Values estimated by a neural network for real and hypothetical materials (not simulated directly).

Q: What does ML-r2SCAN with hybrid band edges give for a-YN deposited on GaN (remark: a learned potential made the glass; this method failed a lab check)?
A: The electron tunneling barrier is 0.11 eV.

Q: What does ML-r2SCAN with hybrid band edges give for a-Ti0.6Zn0.4O1.6 deposited on Ge (remark: a learned potential made the glass; this method failed a lab check)?
A: The electron tunneling barrier is 1.52 eV.

Task: estimate the ML-r2SCAN with hybrid band edges result for a-Si0.7P0.3O2.15 deposited on 4H-SiC (remark: a learned potential made the glass; this method failed a lab check).
Answer: electron tunneling barrier 3.78 eV

Q: What does ML-r2SCAN with hybrid band edges give for a-Y0.6Si0.4O1.7 deposited on GaAs (remark: a learned potential made the glass; this method failed a lab check)?
A: The electron tunneling barrier is 2.55 eV.

Task: estimate the ML-r2SCAN with hybrid band edges result for a-Al0.8Pr0.2O0.6N0.6 deposited on GaN (remark: a learned potential made the glass; this method failed a lab check; 4f levels left out).
Answer: electron tunneling barrier 1.41 eV

Q: What does ML-r2SCAN with hybrid band edges give for a-Ta0.8La0.2O1.97N0.22 deposited on GaN (remark: a learned potential made the glass; this method failed a lab check)?
A: The electron tunneling barrier is 1.21 eV.

Task: estimate the ML-r2SCAN with hybrid band edges result for a-Sc0.6Zr0.4O1.46N0.16 deposited on GaAs (remark: a learned potential made the glass; this method failed a lab check).
Answer: electron tunneling barrier 1.59 eV

Task: estimate the ML-r2SCAN with hybrid band edges result for a-Pr0.7Be0.3O1.35 deposited on AlGaAs2 (remark: a learned potential made the glass; this method failed a lab check; 4f levels left out).
Answer: electron tunneling barrier 1.41 eV

Q: What does ML-r2SCAN with hybrid band edges give for a-Tm0.8Ti0.2O1.16N0.29 deposited on 4H-SiC (remark: a learned potential made the glass; this method failed a lab check; 4f levels left out)?
A: The electron tunneling barrier is -0.11 eV.

Q: What does ML-r2SCAN with hybrid band edges give for a-Ti0.8Dy0.2O1.63N0.18 deposited on GaN (remark: a learned potential made the glass; this method failed a lab check; 4f levels left out)?
A: The electron tunneling barrier is 0.54 eV.

Q: What does ML-r2SCAN with hybrid band edges give for amorphous SiHfO4 on GaP (remark: a learned potential made the glass; this method failed a lab check)?
A: The electron tunneling barrier is 2.32 eV.

Q: What does ML-r2SCAN with hybrid band edges give for amorphous Ti0.8Ba0.2O1.8 on 4H-SiC (remark: a learned potential made the glass; this method failed a lab check)?
A: The electron tunneling barrier is -0.24 eV.

Q: What does ML-r2SCAN with hybrid band edges give for a-Ga2Ba2O5 deposited on InAs (remark: a learned potential made the glass; this method failed a lab check)?
A: The electron tunneling barrier is 2.55 eV.

Task: estimate the ML-r2SCAN with hybrid band edges result for amorphous Y0.8Zr0.2O1.6 on monolayer MoTe2 (remark: a learned potential made the glass; this method failed a lab check).
Answer: electron tunneling barrier 2.74 eV

Q: What does ML-r2SCAN with hybrid band edges give for a-La0.9Dy0.1O1.5 deposited on 4H-SiC (remark: a learned potential made the glass; this method failed a lab check; 4f levels left out)?
A: The electron tunneling barrier is 0.02 eV.

Task: estimate the ML-r2SCAN with hybrid band edges result for a-Hf0.9P0.1O2.05 deposited on 1L-MoS2 (remark: a learned potential made the glass; this method failed a lab check).
Answer: electron tunneling barrier 2.37 eV

Task: estimate the ML-r2SCAN with hybrid band edges result for a-Zr0.8Er0.2O1.9 deposited on 4H-SiC (remark: a learned potential made the glass; this method failed a lab check; 4f levels left out).
Answer: electron tunneling barrier 0.30 eV

Q: What does ML-r2SCAN with hybrid band edges give for a-La0.6Hf0.4O1.24N0.31 deposited on 4H-SiC (remark: a learned potential made the glass; this method failed a lab check)?
A: The electron tunneling barrier is 0.22 eV.

Task: estimate the ML-r2SCAN with hybrid band edges result for a-Lu0.6Ba0.4O0.79N0.34 deposited on GaN (remark: a learned potential made the glass; this method failed a lab check).
Answer: electron tunneling barrier 0.59 eV

Q: What does ML-r2SCAN with hybrid band edges give for a-ZnO deposited on InSb (remark: a learned potential made the glass; this method failed a lab check)?
A: The electron tunneling barrier is 0.77 eV.

Task: estimate the ML-r2SCAN with hybrid band edges result for amorphous Ga0.9Sc0.1O1.5 on InGaAs2 (remark: a learned potential made the glass; this method failed a lab check).
Answer: electron tunneling barrier 0.93 eV

Q: What does ML-r2SCAN with hybrid band edges give for a-Hf0.6Sc0.4O1.1N0.47 deposited on GaN (remark: a learned potential made the glass; this method failed a lab check)?
A: The electron tunneling barrier is 1.09 eV.

Q: What does ML-r2SCAN with hybrid band edges give for a-Ca0.7Si0.3O0.95N0.24 deposited on 4H-SiC (remark: a learned potential made the glass; this method failed a lab check)?
A: The electron tunneling barrier is 0.25 eV.

Q: What does ML-r2SCAN with hybrid band edges give for a-Pr0.6Sc0.4O1.5 deposited on 1L-WS2 (remark: a learned potential made the glass; this method failed a lab check; 4f levels left out)?
A: The electron tunneling barrier is 3.23 eV.